- Cs6Ge10O23 (Amm2), (011) face: ML-DFT-r2SCAN ionization energy 4.88 eV
- Mg2MnNb2S8 (C2/c), (100) face: ML-DFT-r2SCAN ionization energy 5.52 eV
- Ca3AlN3 (P2_1/c), (10-1) face: ML-r²SCAN+rVV10 ionization energy 2.73 eV
- AlGaSeS (P-3m1), (0001) face: ML-r²SCAN+rVV10 ionization energy 5.89 eV
- CaCu2VSeS3 (Ama2), (010) face: ML-DFT-r2SCAN ionization energy 4.76 eV
- BePdSe2 (P-4m2), (112) face: ML-r²SCAN+rVV10 ionization energy 5.76 eV
- C2H4Cl2Pt (P-1), (11-1) surface: ML-r²SCAN+rVV10 ionization energy 6.08 eV
- Li2AlTe3 (P-1), (01-1) face: ML-DFT-r2SCAN ionization energy 5.20 eV
- K4HfZrAs4O16 (P-1), (11-2) face: ML-DFT-r2SCAN ionization energy 6.23 eV
- GeV2S4 (P-42m), (101) face: ML-r²SCAN+rVV10 ionization energy 4.99 eV
- HfTiO4 (C2/m), (001) surface: ML-DFT-r2SCAN ionization energy 7.15 eV
- Mg11V5O16 (Pm), (101) face: ML-DFT-r2SCAN ionization energy 1.87 eV
- Zn(IO3)(OH) (Cc), (010) face: ML-r²SCAN+rVV10 ionization energy 6.91 eV
- MgTa2N4 (P2_12_12_1), (010) face: ML-DFT-r2SCAN ionization energy 5.41 eV
- SrAl2ThO6 (Cmcm), (101) face: ML-DFT-r2SCAN ionization energy 6.14 eV
- ZnSc2O4 (P-3m1), (10-10) face: ML-r²SCAN+rVV10 ionization energy 5.93 eV
- HgOsBr4Cl2 (P-31c), (0001) face: ML-r²SCAN+rVV10 ionization energy 6.32 eV
- YBr3 (Pnma), (101) surface: ML-DFT-r2SCAN ionization energy 7.49 eV
- MgFe3Al8O16 (P-4m2), (100) face: ML-DFT-r2SCAN ionization energy 3.44 eV
- CdHg2SeSO (C2/c), (10-1) surface: ML-DFT-r2SCAN ionization energy 5.84 eV
- Cs3SrPtBi (Pmn2_1), (010) face: ML-DFT-r2SCAN ionization energy 1.98 eV
- BiLuO3 (C2/c), (111) face: ML-r²SCAN+rVV10 ionization energy 5.28 eV
- Mg3Al2O9 (P6_3/m), (21-30) face: ML-DFT-r2SCAN ionization energy 5.63 eV
- CaCdZn(SO4)F4 (Amm2), (010) face: ML-DFT-r2SCAN ionization energy 7.72 eV
- Na6LiSc14As7Se14 (P-3), (10-10) surface: ML-r²SCAN+rVV10 ionization energy 4.57 eV
- Y3O4F (C2/c), (001) face: ML-DFT-r2SCAN ionization energy 5.93 eV
- SrSnF6 (R-3), (01-12) face: ML-DFT-r2SCAN ionization energy 9.75 eV
- ordered Sr0.25Ca0.75O (Fm-3m), (100) face: ML-DFT-r2SCAN ionization energy 4.01 eV
- C4H5AgN4O3 (P2_1), (301) face: ML-r²SCAN+U+rVV10 ionization energy 5.76 eV
- Mg3Hg4Se7 (P-4m2), (112) face: ML-DFT-r2SCAN ionization energy 5.90 eV
- Mg2CrO5 (Cmcm), (110) surface: ML-DFT-r2SCAN ionization energy 6.74 eV
- La8B7VTe24 (P-1), (121) surface: ML-DFT-r2SCAN ionization energy 4.97 eV